Surrogate-model predictions

| Compound | Method | Remark | Result |
|---|---|---|---|
| TiRe (100)/TaMoN (001) | ML-estimated r2SCAN+rVV10 | - | ideal work of separation (W_sep) 5.46 J/m2 |
| Pnnm CuSe2(101) on P4/mmm CoPt(101) | ML-estimated r2SCAN+rVV10 | - | ideal work of separation (W_sep) 2.11 J/m2 |
| Be (10-11)/BaSnO3 (100) | ML-estimated r2SCAN+rVV10 | this method failed a lab check: work of separation | ideal work of separation (W_sep) 2.58 J/m2 |
| FePt (100)/PrHg (110) | ML-estimated r2SCAN+rVV10 | - | ideal work of separation (W_sep) 3.57 J/m2 |
| LaCuO3 (11-20)/ScGe (111) | ML-estimated r2SCAN+rVV10 | - | ideal work of separation (W_sep) 3.76 J/m2 |
| film of Sr (111) on C-ended Ti3AlC (001) (antiperovskite structure) | ML-estimated r2SCAN+rVV10 | this method has passed no lab check, and failed one on pairs that react | separation work 1.44 J/m2 |
| Ti5Si3 (10-10)/In (101) | ML-estimated r2SCAN+rVV10 | - | ideal work of separation (W_sep) 2.69 J/m2 |
| LaMg2 (100)/NaBr (110) | ML-estimated r2SCAN+rVV10 | this method failed a lab check: work of separation | ideal work of separation (W_sep) 0.67 J/m2 |
| Co(0001) on Si-ended Mo5Si3(110) (W5Si3 structure) | ML-estimated r2SCAN+rVV10 | this method has passed no lab check, and failed one on pairs that react | separation work 4.25 J/m2 |
| Fddd TiGe2(111) on P31c Ge3N4(10-10) | ML-estimated r2SCAN+rVV10 | this method failed a lab check: work of separation | ideal work of separation (W_sep) 2.74 J/m2 |
| film of Ag (001) on TaN (001) (rock salt structure) | ML-estimated r2SCAN+rVV10 | this method has passed no lab check, and failed one on pairs that react | separation work 1.75 J/m2 |
| Na2S (111)/AlP (111)B | ML-estimated r2SCAN+rVV10 | - | ideal work of separation (W_sep) 0.36 J/m2 |
| Ru (10-10)/IrO2 (110) | ML-estimated r2SCAN+rVV10 | - | ideal work of separation (W_sep) 3.2 J/m2 |
| BaAg5 (10-10)/KCl (100) | ML-estimated r2SCAN+rVV10 | this method failed a lab check: work of separation | ideal work of separation (W_sep) 0.39 J/m2 |
| Ba2Nb5O9 (001)/NbAu2 (11-20) | ML-estimated r2SCAN+rVV10 | - | ideal work of separation (W_sep) 1.69 J/m2 |
| YSi (001)/hexagonal GaN (10-10) | ML-estimated r2SCAN+rVV10 | this method failed a lab check: work of separation | ideal work of separation (W_sep) 2.51 J/m2 |